These calculated values have been blurred a little, so none is exact

β-Ga2O3, F on O's site next to Li on Ga's site / approximate HSE06 / location of ε(+2/+1) above the valence band edge 0.39 eV